Calculated results with some random noise added

## zinc-blende GaAs, Cu_Ga-S_As complex
approximate HSE06 results
binding energy (positive if they attract) (between neutral defects): 1.58 eV

## α-SnO (space group P4/nmm), Ga atom occupying a Sn site paired with Y replacing a Sn atom
approximate HSE06 results
binding energy evaluated at the valence band's top: 0.53 eV

## α-Al2O3, Zn substituting for Al adjacent to Mg at a site normally held by Al
approximate HSE06 results
energy lowering upon pairing, Mg_Al(-1) + Zn_Al(-1) → Mg_Al–Zn_Al(-2): -0.42 eV

## monoclinic HfO2, C_O-H_i complex
approximate HSE06 results
remark: C_O–H_i(+7) may not be converged; the host may rearrange around C_O(+6); C_O(+6) may not be converged
pair binding energy at total charge +7: -2.08 eV

## B4 ZnO, oxygen vacancy beside chlorine on the oxygen site
approximate HSE06 results
binding energy (positive if they attract) (Cl_O(+1) + v_O(+2) → Cl_O–v_O(+3)): -0.88 eV

## β-Si3N4, complex of Ge at a site normally held by Si and substitutional Si on the N site at nearest-neighbour separation
approximate HSE06 results
remark: Ge_Si–Si_N can rearrange into a lower defect
fixed-charge binding energy (q = -1): 1.95 eV

## crystalline InGaZnO4, with Ga and Zn ordered in rows, extra, interstitial hydrogen atom beside a zinc vacancy
approximate HSE06 results
fixed-charge binding energy (q = -1): 2.61 eV

## zircon-type HfSiO4, N on the O site paired with Y replacing a Hf atom
approximate HSE06 results
binding energy of the 0 complex: 0.6 eV